Approximate values from a learned model for real and hypothetical materials (not first-principles results).

MgSiNP [#9], v(N) center by ML-HSE06 (remark: further charges may be stable) => E(1+/0) - E_VBM 1.98 eV
LiSi2P3 [#36], v(P) center by ML-DD-RSH-CAM (remark: further charges may be stable) => E(1+/0) - E_VBM 1.01 eV
LiBiS2 [R-3m], Sn on Bi's site by ML-r2SCAN+rVV10 with HSE06 band edges (remark: further charges may be stable) => E(1+/0) - E_VBM 1.09 eV
indium gallium selenide (InGaSe5) [#9], Ga(i) center by ML-r2SCAN+rVV10 with HSE06 band edges (remark: further charges may be stable) => E(1+/0) - E_VBM 1.43 eV
indium gallium oxide (In7GaO12) [#15], Ge(Ga) center by ML-HSE06 (remark: further charges may be stable) => E(1+/0) - E_VBM 2.68 eV
sodium lanthanum cerium sulfide (Na4LaCe3S8) [#166], S(Ce) center by ML-r2SCAN with HSE06 band edges (remark: further charges may be stable) => E(1+/0) - E_VBM 0.70 eV
Cd2TeSe [P-4m2], Te on Cd's site by ML-HSE06 (remark: further charges may be stable) => E(1+/0) - E_VBM 0.49 eV
rubidium magnesium bromide (Rb2MgBr4) [#65], Mg(i) center by ML-HSE06 (remark: further charges may be stable) => E(1+/0) - E_VBM 4.55 eV
Ga3InN4 [Cm], N on In's site by ML-r2SCAN with HSE06 band edges (remark: further charges may be stable) => E(1+/0) - E_VBM 1.56 eV
calcium gallium nitride (Ca3Ga2N4) [#15], N(i) center by ML-r2SCAN with HSE06 band edges (remark: further charges may be stable) => E(1+/0) - E_VBM 0.93 eV
strontium tungsten oxide (SrWO4) [#88], Sr(i) center by ML-r2SCAN with HSE06 band edges (remark: further charges may be stable) => E(1+/0) - E_VBM 4.83 eV
zinc tin oxide (ZnSnO3) [#161], Cr(Sn) center by ML-r2SCAN with HSE06 band edges (remark: further charges may be stable) => E(1+/0) - E_VBM 1.48 eV
lanthanum gallium oxide (LaGaO3) [#167], F(O) center by ML-HSE06 (remark: further charges may be stable) => E(1+/0) - E_VBM 5.41 eV
ZrH14C10O9 [#1], Zr(C) center by ML-r2SCAN+rVV10 with HSE06 band edges (remark: further charges may be stable) => E(1+/0) - E_VBM 1.81 eV
Be2Te7Cl6 [#58], S(Cl) center by ML-r2SCAN+rVV10 with HSE06 band edges (remark: further charges may be stable) => E(1+/0) - E_VBM 0.36 eV
BiLiPdSe3 [P212121], interstitial Se by ML-r2SCAN with HSE06 band edges (remark: further charges may be stable) => E(1+/0) - E_VBM 0.53 eV
β-BiNbO4, H(i) center by ML-HSE06 (remark: further charges may be stable) => E(1+/0) - E_VBM 3.23 eV
In4SbAs3S16 [P21/c], interstitial S by ML-HSE06 (remark: further charges may be stable) => E(1+/0) - E_VBM 0.66 eV
AgPS2 [#15], O(S) center by ML-r2SCAN with HSE06 band edges (remark: further charges may be stable) => E(1+/0) - E_VBM 0.13 eV
Zr2SiO6 [#15], v(Si) center by ML-r2SCAN with HSE06 band edges (remark: further charges may be stable) => E(1+/0) - E_VBM 1.76 eV
PbSe [Fm-3m], La on Pb's site by ML-DD-RSH-CAM (remark: further charges may be stable) => E(1+/0) - E_VBM 0.68 eV
magnesium tantalum oxide (Mg2TaO4) [#58], Mo(Ta) center by ML-r2SCAN with HSE06 band edges (remark: further charges may be stable) => E(1+/0) - E_VBM 0.81 eV
barium aluminum sulfide (BaAl2S4) [#11], v(S) center by ML-HSE06 (remark: further charges may be stable) => E(1+/0) - E_VBM 2.35 eV
NaCrSeS [#160], v(S) center by ML-r2SCAN+rVV10 with HSE06 band edges (remark: further charges may be stable) => E(1+/0) - E_VBM 1.10 eV
ThNI [#129], Cu(Th) center by ML-HSE06 (remark: further charges may be stable) => E(1+/0) - E_VBM 0.51 eV
cadmium indium oxide (CdIn2O4) [#227], v(O) center by ML-DD-RSH-CAM (remark: further charges may be stable) => E(1+/0) - E_VBM 3.19 eV
majindeite (Mg2Mo3O8), Br(O) center by ML-HSE06 (remark: further charges may be stable) => E(1+/0) - E_VBM 1.98 eV
CdGa3SiP5 [#20], Cd(i) center by ML-HSE06 (remark: further charges may be stable) => E(1+/0) - E_VBM 1.66 eV
CuInSeS [#9], O(i) center by ML-HSE06 (remark: further charges may be stable) => E(1+/0) - E_VBM 0.07 eV
SrMgB2O5 [#14], Te(O) center by ML-r2SCAN with HSE06 band edges (remark: further charges may be stable) => E(1+/0) - E_VBM 1.68 eV
YOF [#129], v(O) center by ML-DD-RSH-CAM (remark: further charges may be stable) => E(1+/0) - E_VBM 5.88 eV
magnesium cadmium zinc selenide (MgCdZn2Se4) [#121], Sn(Mg) center by ML-HSE06 (remark: further charges may be stable) => E(1+/0) - E_VBM 1.53 eV